Output of a DFT surrogate for real and hypothetical materials (not first-principles results)

We ran ML-DFT (r2SCAN) on Ag₃RhSr₃ (C2/m) and found that its bulk elastic modulus is 39.0 GPa. We ran ML-DFT (r2SCAN) on RbAuSe₂O₈ (C2/m) and found that its bulk elastic modulus is 24.5 GPa. We ran ML-DFT (r2SCAN) on CaB₆O₁₀ (P2₁/c) and found that its bulk elastic modulus is 62 GPa. We ran ML-r2SCAN+rVV10 on AgCuHgSiTe4 (I-4) and found that its bulk elastic modulus is 51.8 GPa.